Crystal  Method  Energy per unit interface area [J m-2]
cobalt/O-terminated diamond (001) Schottky junction  ML-r²SCAN  -0.14
diyttrium carbide/gallium nitride (000-1) Schottky junction  ML-r²SCAN  -1.21
lanthanum monosilicide/H-terminated diamond (111) Schottky junction  ML-r²SCAN  -0.09
Ta₅As₄/InGaAs₂ (001) Schottky junction  ML-r²SCAN  1.01
Sn on H-terminated diamond(001)  ML-r²SCAN  0.69
vanadium disilicide/AlGaN₂ (0001) Schottky junction  ML-r²SCAN  1.90
ZrSi2 on GaN(10-10)  ML-r²SCAN  0.76
PtBi on ZnO(0001)  ML-r²SCAN  1.07
Ni₂In₃/gallium phosphide (001) Schottky junction  ML-r²SCAN  0.96
Zr₅Si₃/boron phosphide (110) Schottky junction  ML-r²SCAN  1.00
gadolinium disilicide/AlGaSb₂ (001) Schottky junction  ML-r²SCAN  -0.15
yttrium dicarbide/InGaAs₂ (001) Schottky junction  ML-r²SCAN  -0.34
pentavanadium trisilicide/O-terminated diamond (001) Schottky junction  ML-r²SCAN  -2.49
ZrRh₃/CdZnTe₂ (001) Schottky junction  ML-r²SCAN  0.52
YRh on InGaP2(110)  ML-r²SCAN  -0.62
MgAu on 6H-SiC(0001)  ML-r²SCAN  1.89
platinum digermanide/zinc oxide (000-1) Schottky junction  ML-r²SCAN  1.13
cobalt aluminide/Ga₂AsSb (110) Schottky junction  ML-r²SCAN  1.34
Cr3Si on O-terminated diamond(111)  ML-r²SCAN  -3.74
yttrium dicarbide/aluminum phosphide (110) Schottky junction  ML-r²SCAN  0.09
TiB2 on AlGaAs2(001)  ML-r²SCAN  2.24
chromium/indium phosphide (001) Schottky junction  ML-r²SCAN  0.91
Ti3Cu4 on BAs(001)  ML-r²SCAN  0.20
HfW₂/AlGaN₂ (0001) Schottky junction  ML-r²SCAN  -0.81
TaNi₂/4H-SiC (0001) Schottky junction  ML-r²SCAN  1.62
magnesium/N-terminated diamond (111) Schottky junction  ML-r²SCAN  3.68
HfIr₃/AlGaAs₂ (001) Schottky junction  ML-r²SCAN  0.73
calcium monosilicide/indium arsenide (110) Schottky junction  ML-r²SCAN  -0.59
tin/gallium phosphide (110) Schottky junction  ML-r²SCAN  0.61
LaZn5 on InP(110)  ML-r²SCAN  0.08
yttrium arsenide/InAlAs₂ (001) Schottky junction  ML-r²SCAN  0.70
Zr₂Ni/beryllium telluride (001) Schottky junction  ML-r²SCAN  0.12